Estimated by a model fitted to DFT

We ran ML-predicted r²SCAN+rVV10 on a Bi$_{2}$Ir$_{2}$O$_{7}$(111)/TiAl(101) stack and found that its work of separation is 4.23 J/m².

When I41/amd Sn(100) on Pm-3m SrTiO3(100) is calculated with ML-predicted r²SCAN+rVV10 (remark: this method failed a lab check: work of separation), the work of separation is 0.64 J/m².

When P42/nmc ZrO2(001) on Pm-3m KMgF3(100) is calculated with ML-predicted r²SCAN+rVV10, the work of separation is 0.86 J/m².

We ran ML-predicted r²SCAN+rVV10 on a Ti$_{5}$Te$_{4}$(110)/hexagonal NbN(10-10) stack and found that its work of separation is 1.19 J/m².

When P6422 TaSi2(10-10) on I4/mmm TiGa3(101) is calculated with ML-predicted r²SCAN+rVV10, the work of separation is 3.08 J/m².

We ran ML-predicted r²SCAN+rVV10 on I4/mmm Sr4As2O(001) on P213 RuSi(100) and found that its work of separation is 2.05 J/m².

When a ScAs(100)/AlGaAs$_{2}$(100) [zincblende (110)] stack is calculated with ML-predicted r²SCAN+rVV10 (remark: this method failed a lab check: work of separation), the work of separation is 1.05 J/m².

We ran ML-predicted r²SCAN+rVV10 on an YH$_{2}$(110)/LaZn(110) stack and found that its work of separation is 2.08 J/m².

When a rhombohedral Ga$_{2}$O$_{3}$(01-12)/MgPdF$_{6}$(01-12) stack is calculated with ML-predicted r²SCAN+rVV10, the work of separation is 0.77 J/m².

We ran ML-predicted r²SCAN+rVV10 on a Pb(111) coating on Ta-terminated aluminium diboride-structured TaB$_{2}$(0001) (remark: this method has passed no lab check, and failed one on pairs that react) and found that its work of separation is 2.61 J/m².

We ran ML-predicted r²SCAN+rVV10 on a ScSi(010)/Mo$_{2}$C(101) stack and found that its work of separation is 3.68 J/m².

When Im-3m V(110) on R-3m CaCN2(01-12) is calculated with ML-predicted r²SCAN+rVV10 (remark: this method failed a lab check: work of separation), the work of separation is 1.36 J/m².

We ran ML-predicted r²SCAN+rVV10 on a Zr$_{3}$O(11-23)/WC(11-20) stack and found that its work of separation is 4.63 J/m².

When a PdCoO$_{2}$(01-12)/TiAl(001) stack is calculated with ML-predicted r²SCAN+rVV10, the work of separation is 4.73 J/m².

We ran ML-predicted r²SCAN+rVV10 on a NiMnSb(100)/KNdTe$_{2}$(10-14) stack (remark: this method failed a lab check: work of separation) and found that its work of separation is 1.18 J/m².

We ran ML-predicted r²SCAN+rVV10 on a Ni(001) coating on B-terminated aluminium diboride-structured NbB$_{2}$(0001) (remark: this method has passed no lab check, and failed one on pairs that react) and found that its work of separation is 4.96 J/m².

We ran ML-predicted r²SCAN+rVV10 on an Os(0001) coating on Al-terminated 211 MAX-structured Ti$_{2}$AlC(0001) (remark: this method has passed no lab check, and failed one on pairs that react) and found that its work of separation is 4.46 J/m².

When P4/mmm FePt(001) on Fm-3m ErAs(100) is calculated with ML-predicted r²SCAN+rVV10, the work of separation is 2.61 J/m².

We ran ML-predicted r²SCAN+rVV10 on a Fe$_{3}$C(010)/NiSi(011) stack and found that its work of separation is 3.52 J/m².

We ran ML-predicted r²SCAN+rVV10 on a MgSiAs$_{2}$(100)/KCuO$_{2}$(110) stack and found that its work of separation is 1.75 J/m².

When a TmIn$_{3}$(100)/MnPt(110) stack is calculated with ML-predicted r²SCAN+rVV10, the work of separation is 2.78 J/m².

We ran ML-predicted r²SCAN+rVV10 on a Na(110)/ScSe(100) stack and found that its work of separation is 0.48 J/m².

We ran ML-predicted r²SCAN+rVV10 on a GaP(111)B/SrAgP(0001) stack and found that its work of separation is 1.52 J/m².

We ran ML-predicted r²SCAN+rVV10 on a β-W(100)/AuSn(10-11) stack and found that its work of separation is 3.15 J/m².

When a TaC(100)/Dy(10-11) stack is calculated with ML-predicted r²SCAN+rVV10, the work of separation is 2.76 J/m².

When a Ti$_{3}$Se$_{4}$(10-10)/cubic CuI(110) stack is calculated with ML-predicted r²SCAN+rVV10 (remark: this method failed a lab check: work of separation), the work of separation is 0.74 J/m².

We ran ML-predicted r²SCAN+rVV10 on R-3m SrCN2(01-12) on I-42d CuGaSe2(101) and found that its work of separation is 0.57 J/m².

We ran ML-predicted r²SCAN+rVV10 on an Au(110)/HfGe$_{2}$(001) stack and found that its work of separation is 2.16 J/m².

When a CaAg(001)/NdOCl(001) stack is calculated with ML-predicted r²SCAN+rVV10 (remark: this method failed a lab check: work of separation), the work of separation is 0.55 J/m².

When a Pt$_{3}$Si(110)/FeP$_{2}$(010) stack is calculated with ML-predicted r²SCAN+rVV10 (remark: this method failed a lab check: work of separation), the work of separation is 3.15 J/m².

When a TiSe(10-10)/TmN(100) stack is calculated with ML-predicted r²SCAN+rVV10 (remark: this method failed a lab check: work of separation), the work of separation is 0.77 J/m².

When a 1T'-MoTe$_{2}$(001)/GaGeTe(0001) stack is calculated with ML-predicted r²SCAN+rVV10 (remark: this method failed a lab check: work of separation), the work of separation is 0.25 J/m².